- trigonal BaMg2Sb2(0001) on a tetragonal tin dioxide (110) substrate, fit 2: ML-r2SCAN+rVV10 with HSE06 band edges barrier height for holes going from BaMg2Sb2 to SnO2 3.2 eV
- interface of InAs0.625P0.375 with cadmium sulfide, pseudomorphic on InP(001): ML-HSE06 with spin–orbit coupling (remark: this method failed a lab check) barrier height for electrons going from InAs0.625P0.375 to CdS 0.1 eV
- Y2Ni2Ag [Immm, No. 71]: ML-r2SCAN B0 93 GPa
- Sn4As3S(010) surface [Amm2, No. 38]: ML-r2SCAN γ_surf 0.4 J m-2
- LiTc5C4O2 [Pmc21]: ML-r2SCAN B0 223 GPa
- Sn0.58P0.42O2.21 glass: ML-r2SCAN+rVV10 (remark: a learned potential made the glass) ρ 4.7 g/cm³
- Au3Cu on Ga2AsSb(110): ML-r2SCAN with HSE06 band edges (remark: this method failed a lab check) n-type Schottky barrier 0.2 eV
- AlCrF6 [P-31c, No. 163], v_F migration, ion charge: 1, path: the easiest: ML-HSE06 on a learned potential's paths migration energy ΔEm 0.8 eV
- interface of GaAs0.0625Sb0.9375 with gallium antimonide, pseudomorphic on GaSb(001): ML-HSE06 with spin–orbit coupling (remark: this method failed a lab check) barrier height for electrons going from GaAs0.0625Sb0.9375 to GaSb 0.1 eV
- hexagonal magnesium(10-10) on a cubic sodium bromide (110) substrate: ML-r2SCAN+rVV10 with HSE06 band edges (remark: this method failed a lab check) n-type Schottky barrier 1.3 eV
- interface of In0.1875Ga0.8125As with In0.125Al0.125Ga0.75As0.8125Sb0.1875, pseudomorphic on Ge(110): ML-HSE06 with spin–orbit coupling (remark: this method failed a lab check) barrier height for electrons going from In0.1875Ga0.8125As to In0.125Al0.125Ga0.75As0.8125Sb0.1875 0.2 eV
- SiAlYTiOxNy glass (Si:Al:Y:Ti = 64:14:13:9, O:N = 64:36): an ML model of a learned potential ρ 3.1 g/cm³
- Sr6Sn4Bi3Sb3Pt3 [F-43m, No. 216], H at an interstitial site: an ML model of the study of a defect (r2SCAN+rVV10, against HSE06's band edges) (remark: further charges may be stable) defect formation energy (DFE) with EF at the center of the band gap, under defect-favoring growth conditions 1.1 eV
- CuCoIrGe [F-43m, No. 216]: ML-r2SCAN B0 213 GPa
- YBO2Te [Cmc2_1, No. 36], neutral Te vacancy defect, under tellurium-rich conditions: ML-r2SCAN ΔEf 3.9 eV
- Er4GeTe3 [Pm-3m, No. 221]: ML-r2SCAN+rVV10 shear modulus 43 GPa
- Zr2HN(10-12) surface [P6_3/mmc, No. 194]: ML-r2SCAN γ_surf 2.0 J m-2
- Pt2NiAl(001) surface [I4/mmm, No. 139]: ML-r2SCAN+rVV10 work function Φ 4.7 eV
- LiMg2O2F [P-3m1, No. 164], for T = 300 K: ML-r2SCAN+U isotopically pure lattice thermal conductivity 10 W m⁻¹ K⁻¹
- Li5In5Te4Se6(110) surface [I-42d, No. 122]: ML-r2SCAN+rVV10 E_vac − E_VBM 5.9 eV
- face-centered cubic lead(110) on a palmierite-type strontium orthovanadate (01-15) substrate: ML-r2SCAN+rVV10 with HSE06 band edges (remark: this method failed a lab check) n-type Schottky barrier 1.0 eV
- Nb5WTe4 [P-4m2, No. 115]: ML-r2SCAN Drude plasma energy ħΩ_p 2.7 eV
- Er2Pd2O5 [P4_2/m, No. 84], O interstitial, growth conditions most conducive to defect formation: ML-r2SCAN with HSE06 band edges (remark: further charges may be stable) defect formation enthalpy with the Fermi energy at midgap 1.9 eV
- Li3TiAlB2Sb [Cmcm, No. 63]: ML-r2SCAN (remark: without LO-TO splitting) highest phonon wavenumber at q = 0 (without LO–TO splitting) 893 1/cm